In place of calculations or measurements, all entries below give a machine-learned model's estimate of what the named method would yield. Some random noise has been added.

In the case of interstitial Li next to interstitial Ru in diamond-cubic Ge (Fd-3m), the binding energy Eb (energy released on pairing) for neutral pair from neutral constituents from surrogate hybrid DFT (HSE06) is 1.2 eV.
The segregation energy per atom (most stable interface position minus a position inside the semiconductor) that surrogate DFT (r2SCAN) assigns to an interface between Ti2Ga3 and silicon(111) containing Cr at an interstitial site (remark: an idealized interface) is -2.50 eV.
Surrogate r2SCAN+rVV10 relaxed separation energy per unit area for Ti-terminated titanium diboride (0001) coated with strontium(001), with an amount of O equivalent to 1/2 ML at the boundary (remark: this method has passed no lab check, and failed one on pairs that react): about 1.7 J/m^2.
The surrogate hybrid DFT (HSE06) functional places the binding energy Eb (isolated defects minus complex) for neutral pair from neutral constituents for the Al–Be complex (Al_i–Be_Ge) in zinc-blende Si0.5Ge0.5 (alloy in an ordered configuration) at 2.44 eV.
Evaluating the work of adhesion (energy per area to part the interface into relaxed surfaces, leaving the impurity where the energy is lower) for the antimony(0001)/Mo-terminated strontium molybdate(IV) (001) junction incorporating C at 1.86 monolayer coverage (remark: this method has passed no lab check, and failed one on pairs that react) with surrogate r2SCAN+rVV10 gives 1.1 J/m^2.
The surrogate r2SCAN+rVV10 value of the relaxed separation work for lanthanum aluminate (10-14) covered first with 1/2 ML of C and then with ruthenium aluminide (110) (remark: this method failed a lab check: a work of adhesion's change between two substrates) is 1.5 J/m^2.
The best-site segregation energy (interface minus semiconductor interior) that surrogate DFT (r2SCAN) assigns to substitutional Zn at the interface that silicon(001) forms with tin (white tin) (remark: an idealized interface) is -1.59 eV.
Note on a complex of Na replacing Ge and Na replacing Si in zinc-blende Si₀.₅Ge₀.₅ (compositionally ordered alloy): binding energy Eb (energy cost of separating the pair) for neutral pair from neutral constituents with surrogate hybrid DFT (HSE06) is 2.6 eV.
We report the surrogate hybrid DFT (HSE06) binding energy Eb (neutral pair from neutral constituents, energy cost of separating the pair) for the Ni-Ni pair (Ni_i–Ni_i) in cubic Y2O3 as about 1.1 eV.
The short answer is that the surrogate DFT (r2SCAN) segregation energy (final minus initial energy as the dopant leaves the semiconductor interior for the best interface site) for the In_Si substitutional defect at the tin/silicon(111) interface (remark: an idealized interface) is -1.2 eV.
Turning to a manganese interstitial defect adjacent to an aluminum interstitial defect in 2H-moly disulfide (P6$_3$/mmc, hexagonal), the surrogate hybrid DFT (HSE06) association energy (neutral defects, positive = bound) amounts to 1.0 eV.
When a single H interstitial at the SiGe3(001) face beneath a layer of a-Dy0.6Hf0.4O1.7 (remark: an idealized interface; a learned potential made the glass) is treated with surrogate DFT (r2SCAN), the energy of segregation (dopant at the optimal interface site minus dopant in the semiconductor) is -2.40 eV.
When C on O's site next to Co on Ce's site in ceria (CeO2) (Fm-3m) is treated with surrogate hybrid DFT (HSE06), the binding energy (positive if they attract) (between neutral defects) is 4.7 eV.
Property: interfacial work of separation; system: nickel monoaluminide (110) deposited over H at an areal density of 10.5 nm^-2 on ε-TaN-structured tantalum nitride (11-20) (remark: this method has passed no lab check, and failed one on pairs that react); surrogate r2SCAN+rVV10 value: about 0.68 J/m^2.
For Ge on a host lattice site located at the silicon(001)/erbium boundary (remark: an idealized interface), surrogate DFT (r2SCAN) gives the segregation energy (best interface site versus semiconductor bulk, negative values favour pile-up) as -0.1 eV.
For reference, the surrogate r2SCAN+rVV10 relaxed work of separation for a film of CuAu(101) on tungsten dioxide (100) with an amount of C equivalent to 0.80 ML at the interface (remark: this method has passed no lab check, and failed one on pairs that react) is 1.0 J/m^2.
The surrogate hybrid DFT (HSE06) data give the pair binding energy (energy cost of separating the pair) for neutral defects for As on O's site next to Zr on Zn's site in wurtzite ZnO (P63mc) as 1.8 eV.
When substitutional Ga on the Si site at the interface of ZrPt3 on silicon(111) (remark: an idealized interface) is treated with surrogate DFT (r2SCAN), the segregation energy is -0.93 eV.
